Estimates for ideal, clean interfaces

According to estimated r2SCAN+rVV10, orthorhombic AgCuS(001)/trigonal AgScSe<sub>2</sub>(10-10) has an interface separation energy of 1.39 J m⁻².
According to estimated r2SCAN+rVV10, cubic ZrRu(110)/orthorhombic TiSi(110) has an interface separation energy of 3.27 J m⁻².
According to estimated r2SCAN+rVV10, cubic BN(110)/tetragonal K<sub>2</sub>PdCl<sub>4</sub>(201) has an interface separation energy of 0.36 J m⁻².
According to estimated r2SCAN+rVV10, hexagonal Ti(10-10)/hexagonal LiPd(0001) has an interface separation energy of 4.2 J m⁻².
According to estimated r2SCAN+rVV10, body-centered cubic Na(110)/orthorhombic Mo<sub>2</sub>C(111) has an interface separation energy of 1.47 J m⁻².
At the estimated r2SCAN+rVV10 level, cubic YPt<sub>3</sub>(111)/GaSe(0001) (P6<sub>3</sub>/mmc) (remark: this method failed a lab check: work of separation) shows an interface separation energy of 0.78 J m⁻².
At the estimated r2SCAN+rVV10 level, Ni(111) in contact with La<sub>2</sub>SiO<sub>5</sub>(100) (remark: this method failed a lab check: a work of adhesion's change between two substrates) shows a work of interfacial separation per unit area of 1.22 J m⁻².
At the estimated r2SCAN+rVV10 level, I4/mmm SrGa4(112) on Pm-3m YMg(100) shows an interface separation energy of 2.13 J m⁻².
According to estimated r2SCAN+rVV10, P4/mmm Ba2Nb5O9(001) on P-4m2 InGaP2(100) [zincblende (110)] (remark: this method failed a lab check: work of separation) has an interface separation energy of 0.94 J m⁻².
At the estimated r2SCAN+rVV10 level, body-centered cubic V(100)/cubic ScB<sub>12</sub>(110) shows an interface separation energy of 6.35 J m⁻².
According to estimated r2SCAN+rVV10, D03 Fe<sub>3</sub>Si(110)/cubic CsPbBr<sub>3</sub>(110) (remark: this method failed a lab check: work of separation) has an interface separation energy of 0.92 J m⁻².
According to estimated r2SCAN+rVV10, α-Co<sub>2</sub>Si(100)/cubic Ta<sub>3</sub>Al<sub>2</sub>C(100) has an interface separation energy of 5.91 J m⁻².
At the estimated r2SCAN+rVV10 level, half-Heusler LiAlSi(100)/orthorhombic perovskite BaPbO<sub>3</sub>(100) shows an interface separation energy of 3.47 J m⁻².
At the estimated r2SCAN+rVV10 level, W(110) on MoO2(100) (tugarinovite structure) (remark: this method has passed no lab check, and failed one on pairs that react) shows a work of interfacial separation per unit area of 2.8 J m⁻².
At the estimated r2SCAN+rVV10 level, P42/mnm MgF2(100) on P-3m1 Tm2O2S(01-11) shows an interface separation energy of 0.77 J m⁻².
According to estimated r2SCAN+rVV10, α-W(100)/orthorhombic Ag<sub>2</sub>SiO<sub>3</sub>(001) (remark: this method failed a lab check: work of separation) has an interface separation energy of 3.3 J m⁻².
According to estimated r2SCAN+rVV10, Im-3m Fe(100) on I4/mcm Co2B(101) has an interface separation energy of 4.09 J m⁻².
According to estimated r2SCAN+rVV10, FeSi-type PdGa(100)/body-centered cubic Na(100) has an interface separation energy of 1.29 J m⁻².
According to estimated r2SCAN+rVV10, cubic ScPd<sub>3</sub>(110)/cubic YPt<sub>3</sub>(100) has an interface separation energy of 4.22 J m⁻².
According to estimated r2SCAN+rVV10, CsCl-type TbMg(100)/cubic Ca(100) has an interface separation energy of 1.64 J m⁻².
At the estimated r2SCAN+rVV10 level, face-centered cubic Au(110)/B1 KI(100) (remark: this method failed a lab check: work of separation) shows an interface separation energy of 0.55 J m⁻².
According to estimated r2SCAN+rVV10, β-ZrMo<sub>2</sub>O<sub>8</sub>(001)/tetragonal SnO(001) has an interface separation energy of 0.38 J m⁻².
According to estimated r2SCAN+rVV10, orthorhombic Ru<sub>2</sub>Si(001)/orthorhombic CaNb<sub>2</sub>O<sub>4</sub>(010) (remark: this method failed a lab check: work of separation) has an interface separation energy of 1.43 J m⁻².
At the estimated r2SCAN+rVV10 level, I41md TaAs(001) on R3c LiTaO3(11-20) (remark: this method failed a lab check: work of separation) shows an interface separation energy of 2.32 J m⁻².